# Approximate values from a learned model for possibly hypothetical materials (not calculations)

- Al in P63/mmc, dilute Ba solute: ML-r²SCAN dissolution energy from the elemental solute 2.82 eV
- Y5Sn5Ru3Rh2 in P-62m, No. 189: ML-r²SCAN bulk modulus B 115 GPa